Surrogate-model predictions

With ML-estimated r²SCAN, we obtain for vacancy-assisted diffusion of substitutional C on As sites in zincblende aluminum arsenide (doubly negative) a migration barrier of 2.55 eV.
Calculations on Li_Hf-Zr_Hf in monoclinic hafnium dioxide [P21/c] with ML-estimated HSE (remark: shallow levels aren't counted) yield a (-1/-3) thermodynamic transition level above the valence band edge of 1.73 eV.
With ML-predicted HSE, we obtain for Ga_Al-P_Al in α-aluminium oxide a binding energy of the complex for Ga_Al′′ + P_Al′′′′ → (Ga_Al-P_Al)′′′′′′ (> 0 is attractive) of -0.64 eV.
Calculations on Be on Si's site next to interstitial Ni in 4H-SiC [P63mc] with estimated HSE (remark: shallow levels aren't counted) yield a (-1/-2) thermodynamic transition level above the valence band edge of 2.23 eV.
With ML-estimated HSE, we obtain for Mo_Ga-Na_Ga in beta-gallia (remark: shallow levels aren't counted) a (-1/-2) thermodynamic transition level above the valence band edge of 4.03 eV.
Calculations on Au_Si-Au_Si in diamond cubic silicon [Fd-3m] with ML-predicted HSE yield a binding energy of the complex for neutral defects (> 0 is attractive) of 1.57 eV.
Calculations on As on O's site next to Ge on In's site in bixbyite In2O3 [Ia-3] with ML-estimated HSE yield a binding energy of the complex for As_O^••••• + Ge_In^• → (As_O-Ge_In)^•••••• (> 0 is attractive) of -0.91 eV.
With ML-predicted HSE, we obtain for Cl_N-Zn_Ga in wurtzite gallium(III) nitride a binding energy of the complex for Fermi energy at the valence band edge (> 0 is attractive) of 1.21 eV.
Calculations on In_Zn-Sr_Zn in wurtzite zinc(II) oxide [P63mc] with ML-predicted HSE yield a binding energy of the complex for neutral defects (> 0 is attractive) of -0.03 eV.
With ML-HSE, we obtain for C on N's site next to Cd on B's site in BN [F-43m] (remark: shallow levels aren't counted) a (+3/+2) thermodynamic transition level below the conduction band edge of 5.77 eV.
Calculations on As_O-Hf_Zr in m-zirconium oxide with ML-estimated HSE (remark: shallow levels aren't counted) yield a (+2/+1) thermodynamic transition level above the valence band edge of 2.28 eV.
With estimated HSE, we obtain for N_Si-P_Ge in zincblende GeSi (an ordered alloy) a binding energy of the complex for N_Si′ + P_Ge^• → (N_Si-P_Ge)^× (> 0 is attractive) of 1.18 eV.
Calculations on Sc_Si-Be_i in β-silicon nitride with surrogate HSE yield a binding energy of the complex for neutral defects (> 0 is attractive) of 3.63 eV.
Calculations on interstitial C next to interstitial O in C [Fd-3m] with ML-estimated HSE (remark: shallow levels aren't counted) yield an acceptor ionization energy (0/-1) of 3.89 eV.
With ML-HSE, we obtain for C_O-Li_Zr in monoclinic HZO [Pc] (an ordered alloy) (remark: shallow levels aren't counted) a (-3/-5) thermodynamic transition level above the valence band edge of 4 eV.
With estimated HSE, we obtain for Mg_Si-Mn_Si in orthorhombic disilicon dinitride oxide [Cmc21] a binding energy of the complex for Mg_Si′ + Mn_Si^× → (Mg_Si-Mn_Si)′ (> 0 is attractive) of 1.23 eV.
Calculations on Ga_i diffusion in α-quartz silicon dioxide (triply positive) with ML-estimated r²SCAN yield a migration barrier of 0.22 eV.
With ML-estimated HSE, we obtain for F_P-Mo_In in zincblende indium(III) phosphide [F-43m] a binding energy of the complex for neutral defects (> 0 is attractive) of 1.04 eV.
With ML-predicted HSE, we obtain for Sr_La-Te_O in hexagonal lanthanum(III) oxide [P-3m1] a binding energy of the complex for Sr_La′ + Te_O^•• → (Sr_La-Te_O)^• (> 0 is attractive) of 0.77 eV.
Calculations on Li on Be's site next to S on O's site in wurtzite BeO [P63mc] with estimated HSE yield a binding energy of the complex for neutral defects (> 0 is attractive) of 1.84 eV.
Calculations on Ge_Al-In_Al in wurtzite aluminum nitride with ML-predicted HSE (remark: shallow levels aren't counted) yield a (+1/-1) thermodynamic transition level above the valence band edge of 4.68 eV.